Values estimated by a neural network for known or invented materials

Calculations on the (107) LaMg₂Ni₂ surface (I4/mmm) with ML-r2SCAN meta-GGA yield an adsorption energy of NH3 by r2SCAN of -0.76 eV.
Calculations on LaAg₂Al (Pnma) with ML-r2SCAN meta-GGA yield a shear modulus of 24.6 GPa.